Estimates for ideal, clean interfaces

With estimated r2SCAN+rVV10, we obtain for TmN(100) on top of FeP2(010) a work of separation of 1.3 J/m2.
With estimated r2SCAN+rVV10, we obtain for LaSn3(111) on top of PbI2(0001) (remark: this method failed a lab check: work of separation) a work of separation of 0.3 J/m2.
With estimated r2SCAN+rVV10, we obtain for Hf(10-10) on top of SnTe(110) (remark: this method failed a lab check: work of separation) a work of separation of 2.2 J/m2.
With estimated r2SCAN+rVV10, we obtain for RuAl(110) on top of hexagonal MoTe2(0001) (remark: this method failed a lab check: work of separation) a work of separation of 1.4 J/m2.
With estimated r2SCAN+rVV10, we obtain for Ru5Si3(010) on top of NiSi2(111) a work of separation of 3.5 J/m2.
Calculations on ScB2(10-11) on top of SrPd2(110) with estimated r2SCAN+rVV10 yield a work of separation of 2.7 J/m2.
With estimated r2SCAN+rVV10, we obtain for P63/m Nb3S4(11-20) on Fm-3m CaO(100) (remark: this method failed a lab check: work of separation) a work of separation of 0.8 J/m2.
Calculations on a TiAl(101) coating on N-terminated ε-Fe2N-type Ta2N(11−21) with estimated r2SCAN+rVV10 (remark: this method has passed no lab check, and failed one on pairs that react) yield a work of separation of 3.4 J/m2.
With estimated r2SCAN+rVV10, we obtain for HoTl(100) on top of YPt3(100) a work of separation of 4.5 J/m2.
With estimated r2SCAN+rVV10, we obtain for Pt3Si(110) on top of Nb5Si3(101) a work of separation of 4.4 J/m2.
Calculations on ScTe(10-11) on top of LuPd(110) with estimated r2SCAN+rVV10 yield a work of separation of 1.6 J/m2.
Calculations on P-3m1 HfTe2(0001) on P4/mmm FePd(101) with estimated r2SCAN+rVV10 yield a work of separation of 1.1 J/m2.
Calculations on WSi2(101) on top of Sr2Ge(010) with estimated r2SCAN+rVV10 (remark: this method failed a lab check: work of separation) yield a work of separation of 2 J/m2.
Calculations on Pnma Fe3C(110) on F-43m GaSb(100) with estimated r2SCAN+rVV10 (remark: this method failed a lab check: work of separation) yield a work of separation of 2.1 J/m2.
Calculations on trigonal GeO2(10-10) on top of Ba5Ta4O15(0001) with estimated r2SCAN+rVV10 yield a work of separation of 0.4 J/m2.
Calculations on HfB2(0001) on top of Ba3Nb2O8(01-12) with estimated r2SCAN+rVV10 (remark: this method failed a lab check: work of separation) yield a work of separation of 1.5 J/m2.
Calculations on PtIn2(111) on top of RbHoS2(0001) with estimated r2SCAN+rVV10 (remark: this method failed a lab check: work of separation) yield a work of separation of 0.3 J/m2.
Calculations on FeNi3(110) on top of cubic CdSe(110) with estimated r2SCAN+rVV10 (remark: this method failed a lab check: work of separation) yield a work of separation of 1.8 J/m2.
Calculations on CaO(100) on top of CaSO4(001) with estimated r2SCAN+rVV10 yield a work of separation of 0.4 J/m2.
With estimated r2SCAN+rVV10, we obtain for an In(101) coating on rock salt-type KBr(110) (remark: this method failed a lab check: a work of adhesion's change between two substrates) a work of separation of 0.3 J/m2.
Calculations on GaAs(111)B on top of cubic CdS(111)A with estimated r2SCAN+rVV10 yield a work of separation of 1.6 J/m2.
Calculations on a Bi(0001) coating on lithium niobate-type LiNbO3(11−20) with estimated r2SCAN+rVV10 (remark: this method failed a lab check: a work of adhesion's change between two substrates) yield a work of separation of 0.3 J/m2.
With estimated r2SCAN+rVV10, we obtain for CoSi2(110) on top of NbPd3(101) a work of separation of 3.8 J/m2.
Calculations on LaSe(100) on top of Nb4AlC3(0001) with estimated r2SCAN+rVV10 yield a work of separation of 1.8 J/m2.